Estimated by a model fitted to DFT

[ML-HSE06] hexagonal BN, nearest-neighbour configuration of a single Ta atom replacing B and the Mo-on-B substitution (remark: shallow levels aren't counted): (+4/+3) level measured from the valence band maximum = 0.24 eV
[ML-predicted HSE06] HfO2 (Pca21), Fe_Hf-V_Hf complex: Fermi-level-dependent binding energy at the conduction band's bottom = -1.04 eV
[ML-estimated HSE06] bixbyite In2O3, Li substituting for In next to an extra O atom between lattice sites (remark: shallow levels aren't counted): thermodynamic charge transition level (+1/0) from the valence band = 0.75 eV
[ML-predicted HSE06] cubic Y2O3, In_Y substitutional defect in the first coordination shell of a vacancy on the O sublattice (remark: shallow levels aren't counted): transition level above valence band (-1/-2) = 5.3 eV
[estimated r2SCAN] ZrO2 (P42/nmc), Mn migration by the interstitial mechanism, tetragonal, charge +2: hopping barrier for long-range diffusion = 2.12 eV
[ML-predicted HSE06] 4H-SiC, magnesium atom occupying a silicon site next to a Cr_i interstitial (remark: shallow levels aren't counted): ε(+1/0) above the valence band maximum = 0.55 eV
[surrogate HSE06] zinc-blende GaAs, Cu on Ga's site next to Li on Ga's site: binding energy of the complex formed via Cu_Ga(-2) + Li_Ga(-2) → Cu_Ga–Li_Ga(-4) = -1.19 eV
[ML-predicted r2SCAN] germanium, Se_Ge with a neighbouring V_Ge in charge state -1: kinetic barrier to long-range diffusion = 1.18 eV
[ML-predicted HSE06] zinc-blende SiGe, Sn_Ge-Cu_i complex, an ordered alloy (remark: shallow levels aren't counted): thermodynamic +1/-1 level above the valence band = 1 eV
[ML-predicted HSE06] silicon, B_Si-N_i pair: binding energy when E_F lies at the conduction band's bottom = 0.31 eV
[surrogate HSE06] wurtzite AlN (P63mc), complex of Ba on the Al site and substitutional Si on the Al sublattice (remark: shallow levels aren't counted): transition level for +2/+1 relative to the VBM = 0.58 eV
[surrogate HSE06] sapphire (Al2O3), single Re atom replacing Al as a nearest neighbour of an empty O lattice site: binding energy at E_F = mid-gap = 1.52 eV